monoclinic Li₄HfTiO₆ in C2/c
functional: ML-DD-r2SCANH with spin-orbit coupling
offset of the lowest direct gap above the band gap computed with DD-r²SCANH: 0.040 eV

monoclinic LiSiP₂ in P2/m
functional: ML-DD-r2SCANH
offset of the lowest direct gap above the band gap computed with DD-r²SCANH: 0.186 eV

tetragonal NaBeVO₄ in I4̄
functional: ML-DD-r2SCANH
offset of the lowest direct gap above the band gap computed with DD-r²SCANH: 0.045 eV

LiMgAlTe3 in P21
functional: ML-DD-r2SCANH with spin-orbit coupling
offset of the lowest direct gap above the band gap computed with DD-r²SCANH: 0.086 eV